Properties predicted by machine learning for possibly hypothetical materials (not simulated directly).

Compound, Space group, Case, Theory, Remark, Result
Sr2ZrO4, #58, -, ML-r2SCAN, -, hole effective mass mh* 3.3 m0
amorphous Si83Zr17 oxynitride with 48% N, -, -, ML-r2SCAN+rVV10, a learned potential made the glass, E_form -2.06 eV atom⁻¹
C18H22CoN4O16, P-1, "neutral C vacancy, C-rich", ML-r2SCAN, -, ΔEf 0.65 eV
Lu4Hf3S12, #14, gallium atom occupying a sulfur lattice site, "an ML model of the study of a defect (r2SCAN, against HSE06's band edges, with one trapped carrier's self-interaction removed)", further charges may be stable, "formation energy of the defect with the Fermi level at mid-gap, under growth conditions that favour it 2.45 eV"
amorphous Ge36Sb57Se7, -, -, an ML model of a learned potential, -, ρ_mass 5.56 g/cm³
Sr2Rb(AlO3)2, #2, T = 300 K, ML-r2SCAN, -, isotope-pure lattice thermal conductivity (LTC) 2.21 W/(m K)
amorphous Y67As33 oxide, -, -, an ML model of a learned potential, -, ρ_mass 4.76 g/cm³
β-AlGaO3/β-Al1.5Ga0.5O3 on β-Al1.25Ga0.75O3(010), -, -, an ML model of a dielectric-dependent hybrid with spin–orbit coupling, this method failed a lab check, VBM of β-AlGaO3 relative to β-Al1.5Ga0.5O3 0.14 eV
Mn3AlAs3, Cm, -, ML-r2SCANh, -, predicted Eg 0.72 eV
Ru4Rh3, #164, -, ML-r2SCAN, -, predicted Eg 0.00 eV
"a-La–Si (26 at.% La and 74 at.% Si, ρ = 2.450 g/cm³)", -, -, ML-r2SCAN+rVV10, a learned potential made the glass, E_form -0.27 eV atom⁻¹
"TcPt/a-Al2O3 stack, with 7 interfacial O atoms per nm²", -, -, ML-r2SCAN, a learned potential made the glass, unrelaxed interfacial separation energy per unit area 1.89 J/m^2
"InGaAs (62.5% In)/indium arsenide heterojunction, coherently strained to (001)-oriented InAs", -, -, ML-HSE06 with spin–orbit coupling, this method failed a lab check, VBM of In0.625Ga0.375As relative to InAs 0.12 eV
"cadmium telluride/gallium antimonide heterojunction, coherently strained to (001)-oriented Zn0.125Cd0.875Se", -, -, ML-HSE06 with spin–orbit coupling, this method failed a lab check, VBM of CdTe relative to GaSb -0.55 eV
CaLa2ZrSe6, #12, -, ML-r2SCAN and PBEsol+U, -, ε_inf 7.74
Pt3Sn(111) on MgAl2O4(001) (spinel structure), -, -, ML-r2SCAN+rVV10, this method failed a lab check, work of separation W_sep 0.76 J/m^2